Learned estimates of DFT results for materials that may not exist.

Cr2PtN in P21/m, (100) surface / an ML model of the study of adsorption in HSE06+D4 (starting from r2SCAN's structures) / ΔE_S* (HSE06+D4) -2.01 eV